Machine-learning estimates, not calculations

Q: What does ML-predicted r2SCAN+rVV10 give for Hf5Te4(110) [I4/m]/YSi2(001) [I41/amd]?
A: The ideal work of separation is 1.15 J m⁻².

Task: estimate the ML-predicted r2SCAN+rVV10 result for I-42m Cu2ZnGeS4(001) on I41/amd TiO2(112).
Answer: ideal work of separation 0.49 J m⁻²